Zn9Se3S8 [Fdd2] | ML-r2SCAN+rVV10 (remark: without LO-TO splitting) | highest zone-center phonon frequency: 353 cm-1
Y2ScCrO6 [C2/m] | ML-r2SCAN+U (remark: without LO-TO splitting) | highest zone-center phonon frequency: 689 cm-1
Ti3Si4Ge2N12 [P-3] | ML-r2SCANh (remark: without LO-TO splitting) | highest zone-center phonon frequency: 1043 cm-1
Y3Ag2In9 [P4/mbm] | ML-DFT (r2SCAN) (remark: without LO-TO splitting) | highest zone-center phonon frequency: 183 cm-1
K2AgCl3 [Pnma] | ML-r2SCAN+rVV10 (remark: without LO-TO splitting) | highest zone-center phonon frequency: 218 cm-1
MnWF6 [P2_1] | ML-r2SCAN+U (remark: without LO-TO splitting) | highest zone-center phonon frequency: 651 cm-1
TlPbCuSe2O5 [P-1] | ML-r2SCANh (remark: without LO-TO splitting) | highest zone-center phonon frequency: 765 cm-1
magnesium diselenite (MgSe2O5) [Pbcn] | ML-DFT (r2SCAN) (remark: without LO-TO splitting) | highest zone-center phonon frequency: 913 cm-1
Bi2HgTe4 [R-3m] | ML-r2SCAN+rVV10 (remark: without LO-TO splitting) | highest zone-center phonon frequency: 142 cm-1
Ca2Pt2Ag [Immm] | ML-DFT (r2SCAN) (remark: without LO-TO splitting) | highest zone-center phonon frequency: 214 cm-1
GeAsSe [C2/m] | ML-DFT (r2SCAN) (remark: without LO-TO splitting) | highest zone-center phonon frequency: 313 cm-1
magnesium phosphate (Mg3(PO4)2) [P2_1/c] | ML-DFT (r2SCAN) (remark: without LO-TO splitting) | highest zone-center phonon frequency: 1167 cm-1
SiAs2S5 [C2] | ML-r2SCAN+rVV10 (remark: without LO-TO splitting) | highest zone-center phonon frequency: 562 cm-1
Li3Ce3Y3Tl4S14 [P1] | ML-DFT (r2SCAN) (remark: without LO-TO splitting) | highest zone-center phonon frequency: 365 cm-1
CuNi6Ir3Pd2O18 [F222] | ML-DFT (r2SCAN) (remark: without LO-TO splitting) | highest zone-center phonon frequency: 679 cm-1
CoGa4B2O10 [C222_1] | ML-r2SCAN+U (remark: without LO-TO splitting) | highest zone-center phonon frequency: 1068 cm-1
Ac2ZnO4 [C2/m] | ML-DFT (r2SCAN) (remark: without LO-TO splitting) | highest zone-center phonon frequency: 666 cm-1
Sr2CaMg3Ge3 [P3m1] | ML-DFT (r2SCAN) (remark: without LO-TO splitting) | highest zone-center phonon frequency: 275 cm-1
Pb2CrS3 [Pnma] | ML-r2SCAN+rVV10 (remark: without LO-TO splitting) | highest zone-center phonon frequency: 347 cm-1
LaTaSN2 [Fmmm] | ML-r2SCANh (remark: without LO-TO splitting) | highest zone-center phonon frequency: 840 cm-1
BaZn3B2Se5O2 [R3c] | ML-DFT (r2SCAN) (remark: without LO-TO splitting) | highest zone-center phonon frequency: 1453 cm-1
Pb3GeS4 [Pm] | ML-DFT (r2SCAN) (remark: without LO-TO splitting) | highest zone-center phonon frequency: 304 cm-1
Hf3AlOs [Im-3m] | ML-DFT (r2SCAN) (remark: without LO-TO splitting) | highest zone-center phonon frequency: 259 cm-1
La2TiIr3P4 [P-4m2] | ML-DFT (r2SCAN) (remark: without LO-TO splitting) | highest zone-center phonon frequency: 377 cm-1